Rough figures, taken from calculations and perturbed at random.

This section concerns antimony replacing silicon at site 1 (surrounded by 2 Ge and 2 Si) in atomic layer 5 of sample 2 of an amorphous Ti0.50(Si,Ge)0.50 contact on Si0.5Ge0.5, whose change in electron Schottky barrier height in approximate r²SCAN (VASP, relaxed, spin orbit: False) is -0.77 eV.
System: the As impurity occupying Si site 8 in the amorphous Ti0.62Si0.38 contact film on Si (sample 1, neighbouring atoms: 6 Ti and 2 Si); functional: approximate HSE06 (VASP, unrelaxed, k points: 2); change in electron Schottky barrier height: -0.07 eV.
Modelling substitutional Ga on Si site 3 (2 Ti and 3 Si neighbors) in layer 1 of the a-Ti0.50Si0.50/Si interface (sample 15) with approximate r²SCAN (Ansatz, on VASP's structure, k points: 4), one finds that the change in electron Schottky barrier height is 0.12 eV.
For silicon contacted by amorphous Hf0.50Si0.50 (sample 4) with S in place of Si at site 3 of plane 3 (4 neighboring Si atoms), the change in electron Schottky barrier height at the approximate HSE06+SOC level of theory is -0.36 eV.
The approximate HSE06+SOC functional places the change in electron Schottky barrier height for an amorphous Ti0.50(Si,Ge)0.50 contact on Si0.5Ge0.5 (sample 16) with B next to 3 Ti, 2 Ge and 4 Si atoms at void site 2 of the film at about 0.1 eV.
Going by approximate r²SCAN (VASP, unrelaxed, k points: 4), the change in electron Schottky barrier height for the Al impurity occupying Si site 1 in the amorphous Ti0.50Si0.50 contact film on Si (sample 6, neighbouring atoms: 2 Ti and 4 Si) should be 0.05 eV.
For the change in electron Schottky barrier height of the B impurity occupying Si site 8 in the amorphous Ti0.50Si0.50 contact film on Si (sample 1, neighbouring atoms: 7 Ti and 1 Si), approximate r²SCAN (VASP, relaxed) yields about 0.06 eV.
We report the approximate HSE06+SOC change in electron Schottky barrier height for silicon contacted by amorphous Ti0.50Si0.50 (sample 23) with B in place of Si at site 1 of plane 4 (4 neighboring Si atoms) as 0.8 eV.
Result for phosphorus replacing silicon at site 1 (surrounded by 3 Ge and 1 Si) in atomic layer 2 of sample 4 of an amorphous Ti0.50(Si,Ge)0.50 contact on Si0.5Ge0.5, approximate r²SCAN (VASP, relaxed) level, change in electron Schottky barrier height: about -0.26 eV.
The approximate r²SCAN (VASP, unrelaxed, k points: 8) prediction for the change in electron Schottky barrier height of Ga for Si in plane 3 (site 3, with 4 Si as neighbours) at a contact of amorphous Ni0.50Si0.50 on Si, sample 4 is about 0.17 eV.
Property: change in electron Schottky barrier height; system: B for Si in plane 2 (site 1, with 3 Ge and 1 Si as neighbours) at a contact of amorphous Ti0.50(Si,Ge)0.50 on Si0.5Ge0.5, sample 4; approximate HSE06+SOC value: 0.08 eV.
For silicon contacted by amorphous Ti0.50Si0.50 (sample 5) with B in place of Si at site 1 of plane 5 (4 neighboring Si atoms), we find the approximate HSE06+SOC change in electron Schottky barrier height to be about 1.02 eV.
Modelling the B impurity occupying Si site 1 in the amorphous Y0.33Si0.67 contact film on Si (sample 4, neighbouring atoms: 1 Y and 3 Si) with approximate HSE06+SOC, one finds that the change in electron Schottky barrier height is about 0.01 eV.
Within the approximate r²SCAN (VASP, relaxed) approximation, the change in electron Schottky barrier height for silicon contacted by amorphous Ni0.50Si0.50 (sample 3) with Sb in place of Si at site 1 of plane 4 (4 neighboring Si atoms) takes the value -1.2 eV.
For substitutional Sb on Si site 4 (1 Ti and 4 Si neighbors) in layer 2 of the a-Ti0.50Si0.50/Si interface (sample 15), the change in electron Schottky barrier height expected from approximate r²SCAN (VASP, relaxed) is -0.3 eV.
For substitutional Ga on Si site 2 (1 Ti and 4 Si neighbors) in layer 2 of the a-Ti0.50Si0.50/Si interface (sample 7), we find the approximate r²SCAN (VASP, unrelaxed) change in electron Schottky barrier height to be about 0.07 eV.
The approximate r²SCAN (VASP, relaxed) functional places the change in electron Schottky barrier height for an amorphous Ti0.50Si0.50 contact on Si (wide sample 8) with S in place of the Si atom at site 15 in the film (adjacent to 6 Ti and 2 Si) at about 0.1 eV.
According to approximate HSE06 (VASP, unrelaxed), the change in electron Schottky barrier height for Sn for Si in plane 4 (site 3, with 4 Si as neighbours) at a contact of amorphous Ni0.50Si0.50 on Si, sample 4 equals about 0.0 eV.
